Estimates for ideal, clean interfaces

1. Y(0001) on Li2O(111) (antifluorite structure): ML-estimated r²SCAN+rVV10 (remark: this method failed a lab check: a work of adhesion's change between two substrates) separation work 0.58 J/m2
2. LaS(100) [Fm-3m]/Ba2In2O5(100) [Ima2] interface: ML-estimated r²SCAN+rVV10 (remark: this method failed a lab check: work of separation) ideal work of separation (W_sep) 2.25 J/m2
3. AgCd2GaS4(100) [Pmn21]/Sr3SiO5(101) [P4/ncc] interface: ML-estimated r²SCAN+rVV10 ideal work of separation (W_sep) 1.12 J/m2
4. P63/mmc Re(10-10) on Fd-3m LaRh2(100): ML-estimated r²SCAN+rVV10 ideal work of separation (W_sep) 3.81 J/m2
5. YPd3(100) [Pm-3m]/Cu2MgSiSe4(010) [Pmn21] interface: ML-estimated r²SCAN+rVV10 (remark: this method failed a lab check: work of separation) ideal work of separation (W_sep) 1.5 J/m2
6. Pm-3m YbIn(100) on P63/mmc MoS2(0001): ML-estimated r²SCAN+rVV10 (remark: this method failed a lab check: work of separation) ideal work of separation (W_sep) 1.52 J/m2
7. Ni3P(110) [I-4]/CoSi(100) [P213] interface: ML-estimated r²SCAN+rVV10 ideal work of separation (W_sep) 3.28 J/m2
8. Bi2Ir2O7(100) [Fd-3m]/CuSe2(010) [Pnnm] interface: ML-estimated r²SCAN+rVV10 ideal work of separation (W_sep) 0.69 J/m2